{"formula": "Rh2InAg(210) surface", "sg": "No. 225", "xc": "ML-DFT-r2SCAN", "WF [eV]": 4.45}